# Surrogate-model predictions

compound	space group	system	functional	remark	result
NiMnAl4O9	Cc	at 300 K	ML-r²SCAN+U	-	lattice thermal conductivity κl in the absence of isotopic disorder 17.6 W/mK
SrWO4	I4_1/a, no. 88	substitutional Li impurity at the Sr site	ML-HSE06	further charges may be stable	E(+/0) - E_VBM 0.54 eV
Cmcm YGe3(001) on Pnma NiGe(001)	-	-	ML-r²SCAN+rVV10	this method failed a lab check	interface separation energy 2.11 J/m^2
TlF5	Cmcm	(100) surface	an ML model of the study of adsorption in HSE06+D4 (starting from r²SCAN's structures)	-	energy of adsorption of CO from the D4-corrected HSE06 hybrid functional -0.49 eV
TaFe4Al	F-43m, no. 216	(100) surface plane	ML-r²SCAN	-	surface energy γ 2.62 J/m^2
ZrO(SO4)	C2/c, no. 15	-	ML-r²SCAN	-	rigidity modulus 37.0 GPa
amorphous B40N51C9 at 3.109 g/cm³	-	-	ML-r²SCAN+rVV10	a learned potential made the glass	formation energy -0.80 eV atom⁻¹
a-SiO2/a-HfO2 heterostructure with a ternary oxide interlayer of 75 cation% Nb and 25 cation% Lu	-	-	ML-r²SCAN	a learned potential made the glass; this method failed a lab check; the HfO2 is largely crystalline	change in threshold voltage -0.095 V